compound & functional & remark & electron barrier height [eV] \\
\hline
interface between ZrCu$_5$ and Ge(110) & ML-r2SCAN with HSE06 band edges & this method failed a lab check & 0.43 \\
interface between V$_2$C and GaP(100) & ML-r2SCAN with HSE06 band edges & this method failed a lab check & 1.12 \\
TiGa3 on ZnTe(001) & ML-r2SCAN with HSE06 band edges & this method failed a lab check & 1.15 \\
interface between ScIr and ZnO(000$\bar{1}$) & ML-r2SCAN with HSE06 band edges & this method failed a lab check & 0.14 \\
interface between MgCu$_2$ and diamond(110) & ML-r2SCAN with HSE06 band edges & this method failed a lab check & 4.15 \\
interface between Ti$_3$Sb and β-Ga$_2$O$_3$(001) & ML-r2SCAN with HSE06 band edges & this method failed a lab check & -0.15 \\
PtCoO2 on GaN(10-10) & ML-r2SCAN with HSE06 band edges & this method failed a lab check & 1.47 \\
interface between Tm and ZnO(10$\bar{1}$0) & ML-r2SCAN with HSE06 band edges & this method failed a lab check; 4f levels left out & -0.14 \\
interface between Au$_5$Sn and Ga$_2$AsP(110) & ML-r2SCAN with HSE06 band edges & this method failed a lab check & 1.29 \\
interface between Ta$_2$Si and ZnTe(001) & ML-r2SCAN with HSE06 band edges & this method failed a lab check & 1.36 \\
interface between ErGa$_3$ and CdTe(001) & ML-r2SCAN with HSE06 band edges & this method failed a lab check; 4f levels left out & 0.16 \\
interface between YRh$_5$ and SiGe(110) & ML-r2SCAN with HSE06 band edges & this method failed a lab check & 0.75 \\